Properties predicted by machine learning:

Within ML-r2SCAN+U, HfVNi2H2O6 (No. 18) is found to have an electron effective mass of 10.5 m_0.

Within ML-r²SCAN, Hf2NbCuPd2C3O15 (No. 4) is found to have an electronic dielectric permittivity εel (r2SCAN meta-GGA) of 4.79.